Predictions of a model fitted to DFT (not first-principles results):

With ML-r²SCAN, we obtain for NbPdZn2 in C2/m a mean sound speed of 2.7 km/s.
With ML-r²SCAN, we obtain for Y2Ni2Rh in Immm a mean sound speed of 2.2 km/s.
With ML-r²SCAN, we obtain for Pr3Y6Ga17Ru4O3 in P4/mmm a mean sound speed of 3.3 km/s.
With ML-r²SCAN, we obtain for V5ZrN4 in C2/m a mean sound speed of 5.1 km/s.
With ML-r²SCAN, we obtain for Ag5Zn4Al in P4/mmm a mean sound speed of 2.0 km/s.
Calculations on Ba2NbAl4Si3 in P-4m2 with ML-r²SCAN yield a mean sound speed of 3.5 km/s.
With ML-r2SCAN+U, we obtain for CuCrRe2O8 in C2/c a mean sound speed of 3.4 km/s.
With ML-r²SCAN, we obtain for ZrPd6Ag in P4/mmm a mean sound speed of 2.5 km/s.
With ML-r²SCAN, we obtain for CaLaIn2 in Fm-3m a mean sound speed of 2.2 km/s.
With ML-r²SCAN, we obtain for CoIn4Ga2 in Cmmm a mean sound speed of 2.0 km/s.
With ML-r²SCAN, we obtain for Ti2Ag3Ru3O16 in P-1 a mean sound speed of 3.1 km/s.
With ML-r2SCAN+rVV10, we obtain for MnOSe in P3m1 a mean sound speed of 2.4 km/s.
With ML-r²SCAN, we obtain for Ca2Pd2Al in P6322 a mean sound speed of 2.7 km/s.
Calculations on Sn4SOF4 in C2/m with ML-r2SCAN+rVV10 yield a mean sound speed of 1.8 km/s.
Calculations on CaTiPd2Ga in I-4m2 with ML-r²SCAN yield a mean sound speed of 2.1 km/s.
Calculations on La5Rh3Al17 in I4mm with ML-r²SCAN yield a mean sound speed of 3.6 km/s.